Neural-network predictions:

Q: What does ML-r2SCAN+rVV10 with HSE06 band edges give for a Fe(110) [Im3̄m]/InGaO₃(0001) [P6₃/mmc] Schottky contact, lattice match 2 (remark: this method failed a lab check)?
A: The electron injection barrier is 0.0 eV.

Task: estimate the ML-r2SCAN+rVV10 with HSE06 band edges result for P6/mmm BaAg5(0001) on Fm-3m HgF2(110) (remark: this method failed a lab check).
Answer: electron injection barrier -0.2 eV

Q: What does ML-r2SCAN+rVV10 with HSE06 band edges give for Im-3m Mo(110) on Fd-3m La2Hf2O7(110) (remark: this method failed a lab check)?
A: The electron injection barrier is 2.1 eV.

Task: estimate the ML-r2SCAN+rVV10 with HSE06 band edges result for a Ti(0001) [P6₃/mmc]/BaGeF₆(112̄0) [R3̄m] Schottky contact, lattice match 2 (remark: this method failed a lab check).
Answer: electron injection barrier 1.3 eV

Q: What does ML-r2SCAN+rVV10 with HSE06 band edges give for a Pd₃Sn(111) [Pm3̄m]/MgSb₂O₆(100) [P4₂/mnm] Schottky contact (remark: this method failed a lab check)?
A: The electron injection barrier is 0.3 eV.

Q: What does ML-r2SCAN+rVV10 with HSE06 band edges give for a NbB₂(101̄1) [P6/mmm]/HfSiO₄(100) [I4₁/amd] Schottky contact (remark: this method failed a lab check)?
A: The electron injection barrier is 2.5 eV.

Task: estimate the ML-r2SCAN+rVV10 with HSE06 band edges result for a Mn₃Ga(001) [I4/mmm]/Bi₂SiO₅(100) [Cmc2₁] Schottky contact (remark: this method failed a lab check).
Answer: electron injection barrier 1.3 eV

Task: estimate the ML-r2SCAN+rVV10 with HSE06 band edges result for a V₂AlC(0001) [P6₃/mmc]/InF₃(101̄4) [R3̄c] Schottky contact (remark: this method failed a lab check).
Answer: electron injection barrier 0.4 eV

Q: What does ML-r2SCAN+rVV10 with HSE06 band edges give for a Pd(100) [Fm3̄m]/Xe(100) [Fm3̄m] Schottky contact (remark: this method failed a lab check)?
A: The electron injection barrier is 3.1 eV.

Task: estimate the ML-r2SCAN+rVV10 with HSE06 band edges result for Fd-3m NdPt2(110) on P-3m1 Pr2O2Se(0001) (remark: this method failed a lab check; 4f levels left out).
Answer: electron injection barrier 1.2 eV

Q: What does ML-r2SCAN+rVV10 with HSE06 band edges give for a LaZn₅(101̄0) [P6/mmm]/Rb₂Te(110) [Fm3̄m] Schottky contact, lattice match 3 (remark: this method failed a lab check)?
A: The electron injection barrier is 0.6 eV.

Task: estimate the ML-r2SCAN+rVV10 with HSE06 band edges result for a NiS(101̄1) [R3m]/Sb₂Te₃(0001) [R3̄m] Schottky contact (remark: this method failed a lab check).
Answer: electron injection barrier 0.0 eV

Task: estimate the ML-r2SCAN+rVV10 with HSE06 band edges result for a PdCoO₂(011̄2) [R3̄m]/MgBr₂(0001) [P3̄m1] Schottky contact (remark: this method failed a lab check).
Answer: electron injection barrier 2.2 eV

Task: estimate the ML-r2SCAN+rVV10 with HSE06 band edges result for a VIr₃(111) [Pm3̄m]/AlSb(110) [F4̄3m] Schottky contact (remark: this method failed a lab check).
Answer: electron injection barrier 0.8 eV

Task: estimate the ML-r2SCAN+rVV10 with HSE06 band edges result for a ScPt₃(110) [Pm3̄m]/LaSeF(101̄2) [P6₃/mmc] Schottky contact (remark: this method failed a lab check).
Answer: electron injection barrier 0.6 eV

Task: estimate the ML-r2SCAN+rVV10 with HSE06 band edges result for a PtGe(101) [Pnma]/Ag₃PS₄(010) [Pmn2₁] Schottky contact (remark: this method failed a lab check).
Answer: electron injection barrier 1.2 eV